Rough figures, taken from calculations and perturbed at random

Formula  Symmetry  Case  Functional  Remark  Result
β-silicon nitride  -  Al–vacancy complex (Al_Si–V_N)  approximate hybrid DFT (HSE06)  at or just beyond a band edge in HSE06  triple acceptor level (3-/2-) above E_v 5.63 eV
HZO (HfZrO₄)  Pc  Al–Ta complex (Al_Zr–Ta_Hf), ordered arrangement of the alloy atoms  approximate hybrid DFT (HSE06)  -  double acceptor level (2-/1-) above E_v 4.86 eV